Estimates, from a fitted model

For each compound: ML-estimated bulk modulus K [gigapascals]; ML-estimated hardness [GPa]; ML-estimated melting point [kelvin]
LiTb2Zr: 41.1 1.02 1126
Zn0.96Y0.04O: 139 4.85 2004
CoV4Se8: 68 4.03 1303
SiMn2: 153 11.1 1528
GdPbIO2: 49.2 2.29 1527
V0.05Cr0.95: 172 7.2 1985
Mn(ClO3)2: 15.0 1.86 396
Ba2BiLa3O7: 86 5.1 1956